the interface between CuPd(110) and MgWO4(−111) was studied in ML-r2SCAN+rVV10 with HSE06 band edges, where its electron barrier height equals 1.1 eV.
Nd5Al2Te2 (Cmce) was studied in ML-r²SCAN, where its resistivity ρ at 300 K equals 183 μΩ-cm.
Within ML-r2SCAN+rVV10, a-Sn0.36Ga0.31In0.18B0.15O1.68 (remark: a learned potential made the glass) is found to have an energy of formation from the elements of -1.9 eV atom⁻¹.
CCo8Cr6GeN2 (P3m1, No. 156) was studied in ML-r²SCAN, where its ω_p equals 1.5 eV.